Estimates from a network trained on simulations for real and hypothetical materials (not calculations):

Crystal & Functional & Remark & Result \\
\hline
a-Si0.6Mg0.4O0.78N0.54 & ML-r2SCAN & a learned potential made the glass & static relative permittivity 8.4 \\
a-Sc2O3–B2O3–ZrO2 (35.2 mol% Sc2O3, 28.7 mol% B2O3, 36.1 mol% ZrO2) & ML-r2SCAN with HSE06's shift & a learned potential made the glass; this method failed a lab check & estimated optical band gap (Tauc) 5.48 eV \\